The numbers that follow are not calculations or measurements: all are machine-learned estimates of what the specified method would give. Some random noise has been added.

The surrogate HSE06 functional places the neutral-state binding energy for niobium occupying one Te site immediately neighbouring the Sb_Mo substitutional defect in single-layer MoTe2 at about 1.47 eV.
According to surrogate r²SCAN, the impurity-modified work of separation for Nb (110) on MgTiO3 (10-14) (ilmenite structure) with carbon at a dose of 1.1e15 cm^-2 where the two meet (remark: not checked against measurements) equals 0.4 J m-2.
As for a vacant site bordered by one Zn and three C in substitutional positions in diamond-cubic germanium (Fd-3m, #227), the total complex binding energy (summed formation energies of the neutral constituents minus that of the neutral cluster) with surrogate HSE06 comes out at 1.6 eV.
In the case of a single gold interstitial at the interface that Ge (001) forms with TaNi2Ga (remark: an idealized interface), the interface segregation energy (referenced to the dopant inside the semiconductor, negative if the best interface site attracts it) from surrogate r²SCAN is -1.88 eV.
Question: For interstitial palladium at the junction of Na and Si (001) (remark: an idealized interface), what is the energy of segregation (dopant at the optimal interface site minus dopant in the semiconductor) in surrogate r²SCAN? Answer: -1.1 eV.
For In (101) on SiC (11-20) (4H structure) with chlorine at an areal density of 6.5 nm^-2 between them (remark: this method failed its lab check), the work of separation (relaxed separated slabs minus the joined interface, per unit area, with the impurity on its preferred side) expected from surrogate r2SCAN+rVV10 is 1.43 J m-2.
In the surrogate HSE06 description of a vacancy of Y next to interstitial Mo in cubic Y2O3 (Ia-3), the complex binding energy (neutral defects, positive means attraction) is 10.3 eV.
This section concerns the Ta–Li complex (Ta_i–Li_i) in zinc-blende Si0.5Ge0.5 (an ordered alloy), whose complex binding energy for neutral defects (energy cost of separating the pair) in surrogate HSE06 is 0.7 eV.
System: an interface holding 0.43 ML of carbon between Rh (111) and Pt-terminated PtCoO2 (0001) (delafossite structure) (remark: not checked against measurements); functional: surrogate r²SCAN; film-substrate work of separation (including relaxation, with the impurity remaining on the surface where it is more stable): about 4.22 J m-2.
With surrogate r²SCAN, the segregation energy (dopant energy at the best interface site minus that inside the semiconductor) for V3B2 (relaxed from COD 1510850) on Si (111) with one antimony atom in place of a host Si atom at the interface (remark: an idealized interface) is -1.15 eV.
Density functional theory with surrogate r²SCAN puts the relaxed separation work for CaF2 (111) (fluorite structure) covered first with nitrogen impurities at 7.9e14 cm⁻² and then with Mo (110) (remark: not checked against measurements) at 0.09 J m-2.
Property: segregation energy per dopant atom; system: a single boron interstitial at the Si (001) face beneath a layer of Cu (fcc) (remark: an idealized interface); surrogate r²SCAN value: -2.86 eV.
If you need the Eb (neutral defects, energy released on pairing) for a substitutional In dopant complexed with a S interstitial in diamond cubic Si (Fd-3m), surrogate HSE06 gives 0.3 eV.
What does surrogate HSE06 give for the Eb (isolated defects minus complex) for neutral pair from neutral constituents of substitutional gold adjacent to substitutional yttrium in Ge? 1.9 eV.
The predicted relaxed interfacial work of separation for the Ag (001)-on-IrO2 (101) (rutile structure) interface carrying 3.1 atoms of sulfur per square nanometre (remark: this method has passed no lab check, and failed one on pairs that react), using surrogate r2SCAN+rVV10, is about 1.5 J m-2.
The energy of segregation (dopant at the optimal interface site minus dopant in the semiconductor) that surrogate r²SCAN assigns to a single boron atom replacing Si at the boundary between Si (001) and a film of YGa6 (remark: an idealized interface) is -1.0 eV.
Q: What is the surrogate HSE06 association energy for neutral defects (energy cost of separating the pair) for an interstitial molybdenum atom complexed with hydrogen incorporated on the oxygen sublattice in monoclinic HfO₂? A: about 3.0 eV.
As for a complex of vanadium at an interstitial site and germanium-site arsenic in zincblende SiGe (F-43m, modeled as an ordered alloy), the binding energy of the complex (> 0 is attractive) for neutral pair from neutral constituents with surrogate HSE06 comes out at about 0.6 eV.
